Ag3CoSe4 [P-43m] / ML-r²SCAN+rVV10 / cv at 298 K: 0.273 J/g·K